Estimated by a model fitted to DFT

P6/mmm SrAg5(0001) on R-3m Y2C(0001); surrogate r2SCAN+rVV10; work of separation: 2.22 J/m²
Pa(101) on top of PtSe2(0001); surrogate r2SCAN+rVV10; work of separation: 2.66 J/m²
Sr3Sn2O7(100) on top of ZnAl2Te4(100); surrogate r2SCAN+rVV10; work of separation: 0.33 J/m²
TlCl(110) on top of PbO(100); surrogate r2SCAN+rVV10; work of separation: 0.34 J/m²
ScSi(010) on top of GaP(110); surrogate r2SCAN+rVV10 (remark: this method failed a lab check: work of separation); work of separation: 1.63 J/m²
Ca3WO6(10-1) on top of Ba2MgWO6(110); surrogate r2SCAN+rVV10; work of separation: 2.69 J/m²
Au(001) on ZrC(001) (rock salt structure); surrogate r2SCAN+rVV10 (remark: this method has passed no lab check, and failed one on pairs that react); work of separation: 2.11 J/m²
Ti3Al(10-10) on top of V8N(100); surrogate r2SCAN+rVV10; work of separation: 4.76 J/m²